Q: What does ML-r²SCAN give for the (112) surface of scandium nickel rhodium carbide Sc₂Ni₂Rh₄C in I4/mmm, tetragonal?
A: The E_surf is 2.18 J/m².